Surrogate-model predictions

Compound  Symmetry  System  Theory  Result
zinc-blende SiGe  -  As–Co defect pair (As_{Ge}–Co_{i}), ordered alloy phase  ML-predicted HSE06 hybrid DFT  complex binding energy (neutral pair from neutral constituents, energy cost of separating the pair) 0.27 eV
HfO2  Pca21  Sr on Hf's site next to Te on O's site  ML-predicted HSE06 hybrid DFT  complex binding energy ((Sr_{Hf}–Te_{O})⁰ formed from Sr_{Hf}⁻² + Te_{O}⁺², energy cost of separating the pair) 1.57 eV
GaN  -  C–Fe defect pair (C_{Ga}–Fe_{i})  ML-estimated HSE06 hybrid DFT  complex binding energy (neutral pair from neutral constituents, energy cost of separating the pair) 1.57 eV
4H-SiC  -  Zr–F defect pair (Zr_{Si}–F_{i})  ML-predicted HSE06 hybrid DFT  complex binding energy ((Zr_{Si}–F_{i})⁻¹ formed from Zr_{Si}⁰ + F_{i}⁻¹, energy cost of separating the pair) 0.77 eV
beta-Si3N4  -  In–Ti defect pair (In_{Si}–Ti_{Si})  ML-predicted HSE06 hybrid DFT  complex binding energy ((In_{Si}–Ti_{Si})⁻² formed from In_{Si}⁻¹ + Ti_{Si}⁻¹, energy cost of separating the pair) -0.61 eV
Si  -  Ag–As defect pair (Ag_{Si}–As_{Si})  ML-predicted HSE06 hybrid DFT  complex binding energy ((Ag_{Si}–As_{Si})⁰ formed from Ag_{Si}⁻¹ + As_{Si}⁺¹, energy cost of separating the pair) 1.06 eV
alpha-quartz SiO2  -  Na–Na defect pair (Na_{Si}–Na_{i})  estimated HSE06 hybrid DFT  complex binding energy ((Na_{Si}–Na_{i})⁺² formed from Na_{Si}⁺¹ + Na_{i}⁺¹, energy cost of separating the pair) 0.29 eV
alpha-Al2O3  R-3c  La substitutional on Al complexed with an interstitial vanadium atom  ML-estimated HSE06 hybrid DFT  complex binding energy ((La_{Al}–vanadium_{i})⁰ formed from La_{Al}⁰ + vanadium_{i}⁰, energy cost of separating the pair) 0.55 eV
β-Ga2O3  C2/m  Sc–Zn defect pair (Sc_{Ga}–Zn_{Ga})  ML-predicted HSE06 hybrid DFT  complex binding energy (Fermi level at the host's own trapped hole's level, energy cost of separating the pair) 0.05 eV
2H-MoS2  P63/mmc  W–Mo defect pair (W_{Mo}–Mo_{i})  ML-estimated HSE06 hybrid DFT  complex binding energy (neutral pair from neutral constituents, energy cost of separating the pair) 0.2 eV
ZnO  -  Ba–N defect pair (Ba_{Zn}–N_{i})  estimated HSE06 hybrid DFT  complex binding energy (EF at the CBM, energy cost of separating the pair) 0.21 eV